Calculated results with some random noise added

| Formula | Space group | System | Theory | Remark | Result |
|---|---|---|---|---|---|
| monoclinic HfO2 | - | single Lu atom replacing Hf with a single Ba atom replacing Hf as its nearest neighbour | approximate HSE06 | - | binding energy of the pair in charge state -3 -0.04 eV |
| alpha-quartz SiO2 | - | complex of B replacing a Si atom and Sn replacing a Si atom | approximate HSE06 | the host may rearrange around B_Si–Sn_Si(-3); B_Si–Sn_Si(-3) may not be converged | pair binding energy (B_Si(-1) + Sn_Si(-1) + e⁻ → B_Si–Sn_Si(-3)) 0.89 eV |
| 4H-SiC | - | nearest-neighbor pair of an O_i interstitial and a Sc_Si substitution | approximate HSE06 | - | binding energy of the complex formed via Sc_Si(-1) + O_i(-2) → Sc_Si–O_i(-3) 0.43 eV |
| α-Al2O3 | - | nearest-neighbor pair of N substituting for O and C in place of one O atom | approximate HSE06 | - | binding energy of the pair in charge state 0 2.19 eV |
| wurtzite GaN | - | complex of Ca occupying one Ga site and one S atom in place of a host N atom at nearest-neighbour separation | approximate HSE06 | - | binding energy in the neutral charge state 3.58 eV |
| silicon | - | Na_i interstitial beside Zn at a Si site | approximate HSE06 | at or just beyond a band edge in HSE06 | (+1/0) level measured from the valence band maximum 0.84 eV |
| HfZrO4 | Pc | Al_Zr-C_O pair, an ordered alloy | approximate HSE06 | the host may rearrange around Al_Zr–C_O(+5); Al_Zr–C_O(+5) may not be converged; the host may rearrange around Al_Zr(+1); the host may rearrange around C_O(+6); C_O(+6) may not be converged | Fermi-level-dependent binding energy at the host's own trapped hole's level 1.95 eV |